| Compound | Symmetry | Theory | Result |
|---|---|---|---|
| magnesium sulfite (001) surface | Pbca | ML-r2SCAN | estimated surface electronic gap 5.15 eV |
| La5Si4 (lanthanum silicide) | P2_1/c | ML-r2SCAN | highest plasma frequency ω_p in any direction 1.40 eV |